ML estimates for known or invented materials (not calculations)

Crystal & Functional & Maximum on-site magnetic moment [μB] \\
\hline
antiperovskite Fe$_{3}$MnN & ML-r2SCAN meta-GGA & 3.52 \\